ML-r2SCAN predicts that the a-SiO$_2$/a-HfO$_2$ heterostructure with a ternary oxide interlayer of 75 cation% W and 25 cation% Gd (remark: a learned potential made the glass; this method failed a lab check; the HfO2 is largely crystalline) has a threshold shift of -0.224 V. ML-HSE06 + spin-orbit coupling gives GaAs/Si0.25Ge0.75 on Si0.21875Ge0.78125(110) (remark: this method failed a lab check) a hole barrier from the first layer into the second of -0.34 eV. ML-HSE06 + spin-orbit coupling predicts that GaAs/ZnS0.625Te0.375 on In0.25Ga0.75P(001) (remark: this method failed a lab check) has an electron barrier from the first layer into the second of 0.19 eV. ML-r2SCAN gives the (013) surface of PtGe (Pnma) a surface energy of 1.09 J/m2.